Rough figures, taken from calculations and perturbed at random

| formula | symmetry | system | method | remark | result |
|---|---|---|---|---|---|
| monoclinic HfO2 | - | Ca on the Hf site beside Al on the Hf site | approximate HSE06 | the host may rearrange around Al_Hf–Ca_Hf(-1); the host may rearrange around Ca_Hf(0) | complex binding energy, Al_Hf(-1) + Ca_Hf(0) → Al_Hf–Ca_Hf(-1) 1.35 eV |
| α-Al2O3 | - | Ca_Al-Cl_O pair | approximate HSE06 | - | complex binding energy with E_F at the valence band's top 0.1 eV |
| zinc-blende InP | F-43m | substitutional nitrogen on the phosphorus sublattice next to silicon at an indium site | approximate HSE06 | - | binding energy for all-neutral constituents -0.13 eV |
| Hf0.5Zr0.5O2 in hafnia's polar orthorhombic form, with Hf and Zr in alternate (001) planes | - | Sc_Hf substitution paired with an extra, interstitial H atom | approximate HSE06 | - | binding energy (positive if they attract) (Fermi level at the conduction band's bottom) -0.21 eV |
| cubic Y2O3 | Ia-3 | N_O-Si_Y pair | approximate HSE06 | - | binding energy (positive if they attract) (N_O(+1) + Si_Y(+1) → N_O–Si_Y(+2)) 1.19 eV |
| wurtzite GaN | - | interstitial N | approximate HSE06 | - | position of the +2/+1 level above the VBM 0.49 eV |
| wurtzite AlN | P63mc | complex of C replacing a N atom and a Ge_Al substitution | approximate HSE06 | - | binding energy (positive if they attract) (C_N(-1) + Ge_Al(-1) → C_N–Ge_Al(-2)) 0.08 eV |
| silicon | - | C_i interstitial next to a F_i interstitial | approximate HSE06 | at or just beyond a band edge in HSE06 | ε(+2/0) referenced to the valence band edge 0.06 eV |